Estimated by a model fitted to DFT

compound, space group, case, theory, remark, result
"Hf0.5Zr0.5O2 in hafnia's polar orthorhombic form, with Hf and Zr in alternate (001) planes", -, first-neighbour pair formed by P substituting for Hf and Si occupying one Hf site, ML-HSE06, shallow levels aren't counted, thermodynamic +1/-1 level above the valence band 4.3 eV
diamond cubic Si, Fd-3m, "vanadium (V, which isn't a vacancy) on Si's site next to interstitial N", surrogate HSE, -, binding energy (positive if they attract) (Fermi level at the conduction band's bottom) 1.11 eV
3C-SiC, -, Cu on C moving with a neighbouring V_C [+1], surrogate HSE06, -, rate-limiting migration barrier 4.92 eV
β-Si3N4, -, single Te atom replacing N as a nearest neighbour of Se substituting for N, estimated HSE06, -, equilibrium binding energy at the conduction band's bottom 0.08 eV
Y2O3, -, "interstitial Si in charge state +2, bixbyite", ML-estimated r2SCAN, -, hopping barrier for long-range diffusion 1.76 eV
tungstenite (WS2), P63/mmc, Cu-on-W substitution and a single Mo atom replacing W side by side, ML-predicted HSE06, -, fixed-charge binding energy (q = -1) 0 eV
α-quartz SiO2, -, P replacing a Si atom paired with Re substituting for Si, ML-estimated HSE06, shallow levels aren't counted, transition level above valence band (+3/+2) 0.78 eV
wurtzite AlN, -, Be_Al-Se_N pair, ML-estimated HSE06, -, binding energy (positive if they attract) (between neutral defects) 5.82 eV
zinc-blende GaSb, -, Hf on Ga's site next to O on Sb's site, ML-HSE06, -, binding energy (positive if they attract) (Fermi level at the valence band's top) 0.28 eV
baddeleyite (ZrO2), -, substitutional B on the Zr site in the first coordination shell of one H atom in an interstitial position, ML-predicted HSE06, shallow levels aren't counted, transition level above valence band (+1/0) 0.72 eV
zinc-blende InP, -, Y_In substitutional defect as a nearest neighbour of the Ti_In substitutional defect, ML-predicted HSE06, shallow levels aren't counted, +1/0 level relative to the VBM 1.05 eV
In2O3, -, "interstitial Pd atom with charge +3, bixbyite", ML-predicted r2SCAN, -, long-range migration barrier 1.22 eV
germanium, -, single Ca atom replacing Ge immediately neighbouring the C_i defect, ML-predicted HSE06, -, "complex binding energy, Ca_Ge(-2) + C_i(0) → Ca_Ge–C_i(-2) 0.79 eV"
antiferrodistortive SrTiO3, -, substitutional Zr on the Ti site next to Fe substituting for Ti, ML-estimated HSE06, -, binding energy (attraction positive) for Fe_Ti(-1) + Zr_Ti(0) → Fe_Ti–Zr_Ti(-1) -0.09 eV
2H-MoS2, P63/mmc, In_Mo substitutional defect paired with the C_S substitutional defect at nearest-neighbour distance, estimated HSE06, shallow levels aren't counted, transition level above valence band (-1/-2) 0.58 eV
"crystalline InGaZnO4, with Ga and Zn ordered in rows", -, Se_O-N_i complex, ML-predicted HSE06, -, defect-pair binding energy for Se_O(0) + N_i(+2) → Se_O–N_i(+2) -0.08 eV
Rh, Fm-3m, "vacancy-assisted Sb on Rh sites (with V_Rh), fcc", surrogate r2SCAN, -, long-range migration barrier 1.75 eV
"hafnon, HfSiO4", -, +1 state of the B interstitial, ML-estimated r2SCAN, -, diffusion barrier 1.19 eV
alpha-quartz GeO2, P3121, Nb substituting for Ge beside Ca replacing a Ge atom, ML-predicted HSE06, -, binding energy (positive if they attract) (Ca_Ge(0) + Nb_Ge(+1) → Ca_Ge–Nb_Ge(+1)) 0.96 eV
β-Ga2O3, -, empty Ga lattice site as a nearest neighbour of the C-on-O substitution, ML-estimated HSE06, -, binding energy (positive if they attract) (C_O(+4) + v_Ga(0) → C_O–v_Ga(+4)) 7.1 eV
wurtzite ZnO, -, P on O's site next to Se on O's site, surrogate HSE06, -, fixed-charge binding energy for P_O(+1) + Se_O(0) → P_O–Se_O(+1) 0.67 eV
zinc-blende ZnTe, -, Al at a Zn site next to Lu replacing a Zn atom, surrogate HSE06, shallow levels aren't counted, +2/0 charge-state transition energy above the VBM 1.85 eV
polar orthorhombic HfO2, -, nearest-neighbor pair of a nitrogen interstitial and aluminum substituting for hafnium, ML-HSE06, -, binding energy in the neutral charge state 2.56 eV
ZnS, -, "+1 state of As in interstitial configuration, zinc-blende", estimated r2SCAN, -, migration energy 0.8 eV